| Compound | Functional | Remark | Elastic modulus (E) [GPa] |
|---|---|---|---|
| a-Hf31.9Sr1.8Mg1.4O61.1N3.9 | ML-r2SCAN+rVV10 | a learned potential made the glass | 145 |
| amorphous silver-germanium-tellurium-selenium (24 at.% Ag, 22 at.% Ge, 22 at.% Te and 32 at.% Se) | ML-r2SCAN+rVV10 | a learned potential made the glass | 31 |
| amorphous nickel-zirconium-nitrogen-hydrogen (52 at.% Ni, 15 at.% Zr, 10 at.% N and 23 at.% H, 2.250 g/cm3) | ML-r2SCAN+rVV10 | a learned potential made the glass | 141 |
| iron-hafnium-boron metallic glass (69 at.% Fe, 3 at.% Hf and 28 at.% B) | ML-DFT-r2SCAN | a learned potential made the glass; the modulus is about 15% above a fully relaxed glass's | 193 |
| Co3Zr metallic glass | ML-DFT-r2SCAN | a learned potential made the glass; the modulus is about 15% above a fully relaxed glass's | 129 |
| a-Zn29.6Sn8.4Al6.2O55.8 | ML-r2SCAN+rVV10 | a learned potential made the glass | 108 |
| zirconium-cobalt-boron metallic glass (57 at.% Zr, 32 at.% Co and 11 at.% B) | ML-DFT-r2SCAN | a learned potential made the glass; the modulus is about 15% above a fully relaxed glass's | 90 |
| amorphous tin-tellurium-selenium (10 at.% Sn, 71 at.% Te and 19 at.% Se) | ML-r2SCAN+rVV10 | a learned potential made the glass | 20 |
| amorphous Si76B12Y12 oxynitride with 39% N | ML-r2SCAN+rVV10 | a learned potential made the glass | 118 |
| a-Hf16.7Si7.4La5Nb4.3O66.6 | ML-r2SCAN+rVV10 | a learned potential made the glass | 103 |
| a-Si14Zr12.7Ti6.7O66.7 | ML-r2SCAN+rVV10 | a learned potential made the glass | 91 |
| a-Al28.1Ti5.3Hf3Si1.5O62 | ML-r2SCAN+rVV10 | a learned potential made the glass | 153 |
| amorphous germanium-tellurium-selenium-sulfur (40 at.% Ge, 31 at.% Te, 18 at.% Se and 11 at.% S) | ML-r2SCAN+rVV10 | a learned potential made the glass | 24 |
| amorphous tin-silicon-antimony-selenium (40 at.% Sn, 23 at.% Si, 4 at.% Sb and 33 at.% Se) | ML-r2SCAN+rVV10 | a learned potential made the glass | 38 |
| a-Nb14.7La6.1Si5.7Te5.4O68.1 | ML-r2SCAN+rVV10 | a learned potential made the glass | 65 |
| HfTi metallic glass | ML-DFT-r2SCAN | a learned potential made the glass; the modulus is about 15% above a fully relaxed glass's | 83 |
| amorphous Ge21W45Se34 | ML-r2SCAN+rVV10 | a learned potential made the glass | 77 |
| amorphous germanium-antimony-selenium (53 at.% Ge, 22 at.% Sb and 25 at.% Se) | ML-r2SCAN+rVV10 | a learned potential made the glass | 44 |
| amorphous In44Si32Sr24 oxide | ML-r2SCAN+rVV10 | a learned potential made the glass | 76 |
| amorphous Fe76Nb15Si9 | ML-DFT-r2SCAN | a learned potential made the glass; the modulus is about 15% above a fully relaxed glass's | 146 |
| amorphous Zn59Ag27W14 oxide | ML-r2SCAN+rVV10 | a learned potential made the glass | 69 |
| amorphous Co38Fe46B16 | ML-DFT-r2SCAN | a learned potential made the glass; the modulus is about 15% above a fully relaxed glass's | 171 |
| a-Te18.8Sn13Zn2.4O65.9 | ML-r2SCAN+rVV10 | a learned potential made the glass | 64 |
| a-Si:H (78 at.% Si and 22 at.% H, 2.272 g/cm3) | ML-r2SCAN+rVV10 | a learned potential made the glass | 99 |